VRh/InGaAs2(110) Schottky junction
functional: ML-r²SCAN with HSE06 band edges
remark: this method failed a lab check
electron barrier: -0.1 eV